compound, functional, interface energy [J/m²]
BeTe(110) with a NiAs overlayer, ML-r2SCAN, 1.05
AuGa2 on CdTe(001), ML-r2SCAN, 0.53
ScRh3 on CdS(0001), ML-r2SCAN, -0.37
PtSn4 on GaAs(110), ML-r2SCAN, 0.70
GaAs(110) with a ScGa2 overlayer, ML-r2SCAN, 0.50
AlN(10-10) with a MoNi4 overlayer, ML-r2SCAN, 2.63
Nb3Ga on Si(001), ML-r2SCAN, 0.33
Cr3Si on AlAs(001), ML-r2SCAN, 2.22
ScPd3 on SiGe(110), ML-r2SCAN, 0.08
InP(100) with an Y2In overlayer, ML-r2SCAN, -1.76
InGaAs2(110) with an Ir overlayer, ML-r2SCAN, 0.99
Ag on GaN(000-1), ML-r2SCAN, 1.67